At the ML-r2SCAN+rVV10 level, a-(SiO₂)₀.₈₃(B₂O₃)₀.₁₁₇(P₂O₅)₀.₀₅₃ (remark: a learned potential made the glass) shows an elastic modulus of 53 GPa.
According to ML-r2SCAN+rVV10, amorphous Ga oxynitride with 42% N (remark: a learned potential made the glass) has an elastic modulus of 132 GPa.